ML estimates for possibly hypothetical materials.

ML-r2SCAN gives crystalline Tc3Ta on a-Al2O3 (remark: a learned potential made the glass; this method failed a lab check) a Φm,eff of 4.4 eV.

ML-r2SCAN gives PtY on a-ZrO2, with 7 O/nm² at the interface (remark: a learned potential made the glass; this method failed a lab check) a Φm,eff of 3.9 eV.

ML-r2SCAN gives BaY on a-HfO2, with 2 O/nm² at the interface (remark: a learned potential made the glass; this method failed a lab check) a Φm,eff of 3.2 eV.

ML-r2SCAN gives crystalline Pt3HfN4 on a-ZrO2, with 4.5 O/nm² at the interface (remark: a learned potential made the glass; this method failed a lab check) a Φm,eff of 4.8 eV.